# Machine-learning estimates for real and hypothetical materials (not simulated directly)

ML-r2SCAN+rVV10 run on Hf₅Sn₃ in No. 193 finished: estimated E_gap = 0.0 eV
ML-DFT-r2SCAN run on AlAu₄Ca₃Ge₄Mn₂ in No. 12 finished: estimated E_gap = 0.0 eV